Learned estimates of DFT results for possibly hypothetical materials:

Compound; Symmetry; System; Functional; Remark; Result
melt-quenched amorphous WTi (atomic ratio W:Ti = 63:37); -; -; ML-DFT-r2SCAN; a learned potential made the glass; density ρ 13.59 g/cm3
Mg2GeO3(OH)2; P31m; (10-10) surface; ML-r2SCAN+rVV10; -; IP 6.21 eV
amorphous Zr56Al44 oxynitride with 13% N; -; -; ML-r2SCAN+rVV10; a learned potential made the glass; modulus of elasticity in tension 149 GPa
Ba3Pb2O3; No. 139; -; ML-DFT-HSE06; -; estimated bandgap 0.00 eV
glassy InSiTeSe (atomic ratio In:Si:Te:Se = 32:19:10:39); -; -; ML-r2SCAN+rVV10; a learned potential made the glass; formation energy -0.32 eV per atom
RbKS4; P1; -; an ML model of an optimally tuned hybrid with spin-orbit coupling; -; estimated bandgap 3.84 eV
glassy GeSeS (atomic ratio Ge:Se:S = 34:31:35); -; -; ML-r2SCAN+rVV10; a learned potential made the glass; density ρ 3.44 g/cm3
glassy Y27.6Ga12.4O60; -; -; ML-DFT-r2SCAN; a learned potential made the glass; DC dielectric constant 16.6
MgHfO2(10-13) surface; No. 194; -; ML-DFT-PBEsol; -; surface energy per unit area 1.71 J m⁻²
ordered SrSn0.5Ge0.5; No. 11; -; ML-DFT-r2SCAN; -; free-carrier plasma frequency 2.31 eV
Ti2TaAl; No. 123; -; ML-DFT-r2SCAN; -; shear modulus G 63 GPa
Ag2InBTe4; No. 82; V_B defect; ML-DD-RSH-CAM; further charges may be stable; E(0/-1) - E_VBM 0.28 eV
Be2SnSiP4; No. 82; V_Be defect, growth conditions giving the lowest defect formation energy; ML-r2SCAN with HSE06 band edges; further charges may be stable; defect formation energy with EF halfway between the VBM and CBM 2.30 eV
ThRh2As; No. 63; -; ML-DFT-r2SCAN; -; bulk modulus 164 GPa
Li8Mg4Hg3ZnP8; No. 81; -; ML-HSE06, on the structure from r2SCAN; -; high-frequency dielectric constant (HSE06) 8.1
KAu2Mg2(105) surface; No. 139; -; ML-r2SCAN+rVV10; -; surface energy per unit area 0.69 J m⁻²
Ba3Sr2MnSb3F3; No. 129; -; ML-r2SCAN+rVV10; -; shear modulus G 26.6 GPa
K3La(BO3)2(100) surface; No. 58; -; ML-DFT-r2SCAN; -; IP 4.03 eV
CaHg2O3; No. 63; V_Ca defect; ML-DFT-HSE06; further charges may be stable; E(0/-1) - E_VBM 1.06 eV
MoPt2Al(103) surface; No. 123; -; ML-DFT-PBEsol; -; work function 4.91 eV
LiAlSiTe2Se2(20-1) surface; No. 5; -; ML-r2SCAN+rVV10; -; IP 5.60 eV
Ba2CaCu3Sb4; P-4m2; -; ML-r2SCAN+rVV10; -; estimated bandgap 0.00 eV
NaMgAgGeSe4; No. 9; temperature: 300; ML-DFT-r2SCAN; -; mean κ_lat at 300 K with no phonon–isotope scattering (r2SCAN phonon BTE) 0.52 W m-1 K-1
amorphous Zr32Sr24Nb24Ge20 oxide; -; -; ML-r2SCAN with HSE06's shift; "a learned potential made the glass; this method failed a lab check"; estimated Tauc band gap 4.71 eV
V9Ni3Os8Ru4; I4/mmm; -; ML-r2SCAN+rVV10; -; bulk modulus 302 GPa
KOs(PO4)2; No. 148; -; ML-DFT-r2SCAN; -; valence-band hole effective mass 5.9 m₀
amorphous SiO2/HfO2 with an oxide layer of 50% Na and 50% Gd, at 3.6×10¹⁴ cations/cm²; -; -; ML-DFT-r2SCAN; "a learned potential made the glass; this method failed a lab check; the HfO2 is largely crystalline"; Vt shift -1.102 V
MoMnGe; Pnma; neutral Mn vacancy, Mn-rich; ML-DFT-r2SCAN; -; defect formation energy 0.90 eV
Fe2NbN2; No. 147; -; ML-r2SCAN+rVV10; -; bulk modulus 201 GPa
La3O3(O2)2; No. 11; -; ML-DFT-HSE06; -; estimated bandgap 1.28 eV
Y6Pt5Cu; No. 65; -; ML-DFT-r2SCAN; -; bulk modulus 112 GPa
glassy Zr18.7P12.5O68.8; -; -; ML-r2SCAN+rVV10; a learned potential made the glass; formation energy -3.18 eV per atom